# Machine-learning estimates for real and hypothetical materials

AlAsSb (Sb fraction 0.25)/GaAsSb (Sb fraction 0.4375) heterojunction grown on InP(001) / ML-HSE06+SOC (remark: this method failed a lab check) / conduction band offset of GaAs₀.₅₆₂₅Sb₀.₄₃₇₅ with respect to AlAs₀.₇₅Sb₀.₂₅ -0.25 eV
In0.9375Ga0.0625As/In0.75Al0.25As0.875Sb0.125 on GaSb(001) / ML-HSE06+SOC (remark: this method failed a lab check) / conduction band offset of In₀.₇₅Al₀.₂₅As₀.₈₇₅Sb₀.₁₂₅ with respect to In₀.₉₃₇₅Ga₀.₀₆₂₅As 0.32 eV
In₀.₅₆₂₅Ga₀.₄₃₇₅P₀.₉₃₇₅Sb₀.₀₆₂₅/InGaAs (In fraction 0.1875) heterojunction grown on GaAs(001) / ML-HSE06+SOC (remark: this method failed a lab check) / conduction band offset of In₀.₁₈₇₅Ga₀.₈₁₂₅As with respect to In₀.₅₆₂₅Ga₀.₄₃₇₅P₀.₉₃₇₅Sb₀.₀₆₂₅ -0.24 eV
InGaAs (In fraction 0.1875)/ZnMgS (Zn fraction 0.1875) heterojunction grown on In₀.₁₂₅Ga₀.₈₇₅As(001) / ML-HSE06+SOC (remark: this method failed a lab check) / conduction band offset of Zn₀.₁₈₇₅Mg₀.₈₁₂₅S with respect to In₀.₁₈₇₅Ga₀.₈₁₂₅As 0.72 eV
InAlAs (In fraction 0.375)/In₀.₄₃₇₅Al₀.₃₇₅Ga₀.₁₈₇₅As₀.₇₅Sb₀.₂₅ heterojunction grown on InP(110) / ML-HSE06+SOC (remark: this method failed a lab check) / conduction band offset of In₀.₄₃₇₅Al₀.₃₇₅Ga₀.₁₈₇₅As₀.₇₅Sb₀.₂₅ with respect to In₀.₃₇₅Al₀.₆₂₅As -0.12 eV
InAlSb (In fraction 0.1875)/Al₀.₈₇₅Ga₀.₁₂₅As₀.₃₁₂₅Sb₀.₆₈₇₅ heterojunction grown on InAs(001) / ML-HSE06+SOC (remark: this method failed a lab check) / conduction band offset of Al₀.₈₇₅Ga₀.₁₂₅As₀.₃₁₂₅Sb₀.₆₈₇₅ with respect to In₀.₁₈₇₅Al₀.₈₁₂₅Sb -0.14 eV
In₀.₃₇₅Al₀.₄₃₇₅Ga₀.₁₈₇₅As₀.₄₃₇₅Sb₀.₅₆₂₅/Cd₀.₉₃₇₅Mg₀.₀₆₂₅S₀.₇₅Te₀.₂₅ heterojunction grown on InP(001) / ML-HSE06+SOC (remark: this method failed a lab check) / conduction band offset of Cd₀.₉₃₇₅Mg₀.₀₆₂₅S₀.₇₅Te₀.₂₅ with respect to In₀.₃₇₅Al₀.₄₃₇₅Ga₀.₁₈₇₅As₀.₄₃₇₅Sb₀.₅₆₂₅ -0.69 eV
InP/ZnTe on Hg0.5Cd0.5S(110) / ML-HSE06+SOC (remark: this method failed a lab check) / conduction band offset of ZnTe with respect to InP 1.15 eV
SiGe (Ge fraction 0.375)/InAlP (In fraction 0.5) heterojunction grown on GaAs(001) / ML-HSE06+SOC (remark: this method failed a lab check) / conduction band offset of In₀.₅Al₀.₅P with respect to Si₀.₆₂₅Ge₀.₃₇₅ 0.39 eV
In₀.₁₂₅Ga₀.₈₇₅As₀.₁₈₇₅Sb₀.₈₁₂₅/In₀.₃₁₂₅Al₀.₆₈₇₅As₀.₃₇₅Sb₀.₆₂₅ heterojunction grown on GaSb(001) / ML-HSE06+SOC (remark: this method failed a lab check) / conduction band offset of In₀.₃₁₂₅Al₀.₆₈₇₅As₀.₃₇₅Sb₀.₆₂₅ with respect to In₀.₁₂₅Ga₀.₈₇₅As₀.₁₈₇₅Sb₀.₈₁₂₅ 0.54 eV
In0.1875Ga0.8125As/CdSe on Ge(110) / ML-HSE06+SOC (remark: this method failed a lab check) / conduction band offset of CdSe with respect to In₀.₁₈₇₅Ga₀.₈₁₂₅As -0.40 eV
InGaP (In fraction 0.6875)/Al₀.₂₅Ga₀.₇₅As₀.₈₁₂₅Sb₀.₁₈₇₅ heterojunction grown on MgS₀.₉₃₇₅Se₀.₀₆₂₅(110) / ML-HSE06+SOC (remark: this method failed a lab check) / conduction band offset of Al₀.₂₅Ga₀.₇₅As₀.₈₁₂₅Sb₀.₁₈₇₅ with respect to In₀.₆₈₇₅Ga₀.₃₁₂₅P 0.23 eV
GaAs/GaP heterojunction grown on GaP(001) / ML-HSE06+SOC (remark: this method failed a lab check) / conduction band offset of GaP with respect to GaAs 0.07 eV
GaP/Zn₀.₅₆₂₅Cd₀.₁₈₇₅Mg₀.₂₅S₀.₆₂₅Se₀.₃₇₅ heterojunction grown on GaAs(001) / ML-HSE06+SOC (remark: this method failed a lab check) / conduction band offset of Zn₀.₅₆₂₅Cd₀.₁₈₇₅Mg₀.₂₅S₀.₆₂₅Se₀.₃₇₅ with respect to GaP 0.00 eV
CdSTe (Te fraction 0.9375)/Zn₀.₃₇₅Cd₀.₅₆₂₅Mg₀.₀₆₂₅Te heterojunction grown on Zn₀.₀₆₂₅Mg₀.₉₃₇₅Te(001) / ML-HSE06+SOC (remark: this method failed a lab check) / conduction band offset of Zn₀.₃₇₅Cd₀.₅₆₂₅Mg₀.₀₆₂₅Te with respect to CdS₀.₀₆₂₅Te₀.₉₃₇₅ 0.30 eV
In₀.₀₆₂₅Al₀.₅Ga₀.₄₃₇₅As/AlGaAs (Al fraction 0.625) heterojunction grown on In₀.₈₇₅Al₀.₁₂₅P(001) / ML-HSE06+SOC (remark: this method failed a lab check) / conduction band offset of Al₀.₆₂₅Ga₀.₃₇₅As with respect to In₀.₀₆₂₅Al₀.₅Ga₀.₄₃₇₅As 0.04 eV
InAs0.1875P0.8125/In0.9375Al0.0625As0.4375P0.5625 on In0.125Al0.875Sb(001) / ML-HSE06+SOC (remark: this method failed a lab check) / conduction band offset of In₀.₉₃₇₅Al₀.₀₆₂₅As₀.₄₃₇₅P₀.₅₆₂₅ with respect to InAs₀.₁₈₇₅P₀.₈₁₂₅ -0.03 eV
InGaAs (In fraction 0.25)/InAsP (P fraction 0.3125) heterojunction grown on InP(001) / ML-HSE06+SOC (remark: this method failed a lab check) / conduction band offset of InAs₀.₆₈₇₅P₀.₃₁₂₅ with respect to In₀.₂₅Ga₀.₇₅As -0.08 eV
InAlSb (In fraction 0.1875)/In₀.₈₁₂₅Al₀.₁₈₇₅As₀.₃₁₂₅Sb₀.₆₈₇₅ heterojunction grown on In₀.₅₆₂₅Ga₀.₄₃₇₅As(001) / ML-HSE06+SOC (remark: this method failed a lab check) / conduction band offset of In₀.₈₁₂₅Al₀.₁₈₇₅As₀.₃₁₂₅Sb₀.₆₈₇₅ with respect to In₀.₁₈₇₅Al₀.₈₁₂₅Sb -0.38 eV
InAs0.1875P0.75Sb0.0625/Al0.5Ga0.5As on AlSb(001) / ML-HSE06+SOC (remark: this method failed a lab check) / conduction band offset of Al₀.₅Ga₀.₅As with respect to InAs₀.₁₈₇₅P₀.₇₅Sb₀.₀₆₂₅ 0.34 eV
ZnO/InGaN (In fraction 0.1875) heterojunction grown on ZnO(0001) / ML-HSE06+SOC (remark: this method failed a lab check) / conduction band offset of In₀.₁₈₇₅Ga₀.₈₁₂₅N with respect to ZnO -0.19 eV
In0.3125Ga0.6875As0.625P0.375/Al0.5625Ga0.4375As on GaSb(110) / ML-HSE06+SOC (remark: this method failed a lab check) / conduction band offset of Al₀.₅₆₂₅Ga₀.₄₃₇₅As with respect to In₀.₃₁₂₅Ga₀.₆₈₇₅As₀.₆₂₅P₀.₃₇₅ 0.51 eV
Si0.6875Ge0.25Sn0.0625/Si0.6875Ge0.3125 on GaAs(001) / ML-HSE06+SOC (remark: this method failed a lab check) / conduction band offset of Si₀.₆₈₇₅Ge₀.₃₁₂₅ with respect to Si₀.₆₈₇₅Ge₀.₂₅Sn₀.₀₆₂₅ -0.08 eV
InGaAs (In fraction 0.4375)/AlAsP (P fraction 0.75) heterojunction grown on In₀.₃₇₅Al₀.₆₂₅As(001) / ML-HSE06+SOC (remark: this method failed a lab check) / conduction band offset of AlAs₀.₂₅P₀.₇₅ with respect to In₀.₄₃₇₅Ga₀.₅₆₂₅As 0.25 eV